{"compound": "Rb2Mo(O2)4", "space_group": "P21/c", "method": "ML-HSE06 hybrid DFT", "reflectance below the gap": 0.058}
{"compound": "CaSbO3", "space_group": "#2", "method": "ML-r2SCAN+U and HSE06", "reflectance below the gap": 0.12}
{"compound": "Mo2AgSbO8", "space_group": "#15", "method": "ML-HSE06 hybrid DFT", "reflectance below the gap": 0.15}
{"compound": "FeAgAsO4", "space_group": "#82", "method": "ML-HSE06 hybrid DFT", "reflectance below the gap": 0.08}
{"compound": "RhSr2Ba4F16", "space_group": "#82", "method": "ML-HSE06 hybrid DFT", "reflectance below the gap": 0.047}
{"compound": "Hf4Ba9O17", "space_group": "#82", "method": "ML-r2SCAN meta-GGA", "reflectance below the gap": 0.11}
{"compound": "PbCuScS3", "space_group": "Cmcm", "method": "ML-HSE06 hybrid DFT", "reflectance below the gap": 0.24}
{"compound": "Cs3ScB2O6", "space_group": "#14", "method": "ML-HSE06 hybrid DFT", "reflectance below the gap": 0.067}